ML-r²SCAN gives Cu3PdSb2 (#99) a formation energy of -0.06 eV/atom.

ML-r²SCAN gives the (100) surface of La2Fe6B (Fm-3m) a surface energy of 1.21 J/m2.

ML-r²SCAN predicts that a neutral rhodium vacancy (V_{Rh}) in BeRh2Ti (#109) (Rh-rich chemical potentials) has a formation energy of 2.75 eV.

ML-HSE06 + SOC predicts that the InSb0.0625P0.9375–Al0.1875In0.8125As heterointerface, coherently strained to (110)-oriented InP (remark: this method failed a lab check) has an electron barrier from the first layer into the second of -0.11 eV.

ML-r²SCAN predicts that Ca5MgFe4C12O36 (#2) has a bulk modulus of 77 GPa.

ML-r²SCAN and r²SCAN+rVV10 gives Ca9Be2GeS12 (P-1) a static dielectric constant of 18.8.

ML-r²SCAN+rVV10 predicts that amorphous As39Na19Zn3Al39 (remark: a learned potential made the glass) has a density of 3.73 g/cm³.

ML-r²SCAN gives the (101) surface of SrCaTlTaO6 (P21) an ionization potential of 5.04 eV.

an ML model of the study of adsorption in HSE06+D4 (starting from r²SCAN's structures) gives the Ba2CBi (010) surface (#9) an adsorption energy of O by HSE06+D4 of -0.67 eV.

ML-r²SCAN predicts that the TiHfAs (001) surface (#129) has a work function of 2.94 eV.

ML-r²SCAN predicts that AlPd2Ce (#62) has a formation energy of -0.86 eV/atom.

ML-r²SCAN+D3 gives amorphous germanium-arsenic-sulfur (13 at.% Ge, 18 at.% As and 69 at.% S) (remark: a learned potential made the glass) a formation energy of -0.13 eV/atom.

ML-HSE gives antisite cadmium on the tin sublattice (Cd_{Sn}) in kesterite SnCdAg2S4 (remark: further charges may be stable) a transition level above valence band (0/-1) of 0.39 eV.

ML-r²SCAN+rVV10, averaged at 300 K predicts that K2RbCsOCl2 (#107) has a mean hole mass of 1.70 mₑ.

ML-r²SCAN predicts that a dilute Ni dopant in zirconium (#194) has a heat of solution from its element of 0.60 eV.

ML-HSE gives Sr20HfGdNa2O32 (#1) a predicted band gap of 0.98 eV.